Ca2(Si2O5)(SiO3) (space group P-1), N on O's site | ML-HSE (remark: further charges may be stable) | acceptor level (0/-1) above Ev 2.22 eV
Ta2ZrSn (space group Fm-3m) | ML-GGA-PBEsol | electron-phonon resistivity at 300 K 51 μΩ-cm
a-Ga20Se37Te43 | ML-r2SCAN+rVV10 (remark: a learned potential made the glass) | formation energy relative to the pure elements -0.21 eV atom⁻¹
GaN(10-10)–Ni5Ga3 interface | ML-r²SCAN | interfacial energy 1.61 J/m2
TiRe on H-terminated diamond(111) | ML-r2SCAN with HSE06 band edges (remark: this method failed a lab check) | electron injection barrier 4.62 eV
PtTiS4 (space group P-3m1), Mn on Ti's site, in the growth that favours it most | ML-r2SCAN+rVV10 with HSE06 band edges (remark: further charges may be stable) | E_form (EF at midgap) 0.04 eV
Tl2MgSe2S2 (space group I2_13, No. 199) | ML-r²SCAN | shear elastic modulus 11.2 GPa
Cd2SiS4 (space group I-42m, No. 121) | ML-HSE | high-frequency dielectric constant ε∞ 4.74
Zr (zirconium) (space group P6/mmm, No. 191), Ba as a dilute alloying solute | ML-r²SCAN | impurity solution energy relative to its pure element 2.39 eV
NdMg2(110) (Fd-3m) deposited on AlP(110) (F-43m) | ML-r2SCAN+rVV10 with HSE06 band edges (remark: this method failed a lab check; 4f levels left out) | electron injection barrier 0.56 eV
NiPd5Zn6 (space group Cmmm) | ML-r²SCAN | estimated bandgap 0.00 eV
CeO2 (cerium(IV) oxide) (space group P-43n, No. 218) | ML-r²SCAN | shear elastic modulus 73 GPa